Q: What does ML-r²SCAN give for a neutral vacant Ca site in monoclinic Ca2Ir2Ga (Pm) (Ca-rich)?
A: The defect formation energy is 2.87 eV.

Task: estimate the ML-r²SCAN, quasi-harmonic to first order result for cubic MnPd3 (Pm-3m).
Answer: average linear CTE at room temperature (r2SCAN) 13.1 ppm/°C

Q: What does ML-r²SCAN give for the (010) surface plane of triclinic BaTeW2O10 (P-1) (from the bulk band edges)?
A: The ionisation energy is 7.36 eV.

Q: What does ML-r²SCAN give for tetragonal EuScO3 (P-4m2)?
A: The ε(0) is 24.3.

Task: estimate the ML-r²SCAN result for K-doped Pd at 400 K.
Answer: GB segregation free energy -1.03 eV

Q: What does ML-r²SCAN give for the (130) surface plane of orthorhombic ScZr2Se (Cmcm)?
A: The surface energy per unit area is 1.31 J m-2.

Task: estimate the ML-r²SCAN result for Zr0.63Ge0.34Hf0.03O2 glass (remark: a learned potential made the glass).
Answer: static relative permittivity ε_r 16.9

Q: What does ML-r²SCAN on a learned potential's paths give for Al_i migration in orthorhombic La2InAl3 (Fmmm) (path: the easiest)?
A: The diffusion barrier is 0.66 eV.

Q: What does ML-r²SCAN give for trigonal Sb34GeO2 (P-3m1)?
A: The predicted E_gap is 0.00 eV.

Task: estimate the ML-r²SCAN result for a neutral vacant Al site in hexagonal GdAlO3 (gadolinium aluminate) (P6_3cm) (Al-rich).
Answer: defect formation energy 11.36 eV

Task: estimate the ML-r²SCAN result for Hf3Ta on a-Al2O3 (remark: a learned potential made the glass; this method failed a lab check).
Answer: gate electrode EWF 3.66 eV

Task: estimate the ML-r²SCAN+rVV10 with HSE06 band edges result for TiAl(001) (P4/mmm) on InSe(0001) (P6_3/mmc) (remark: this method failed a lab check).
Answer: n-type Schottky barrier 0.62 eV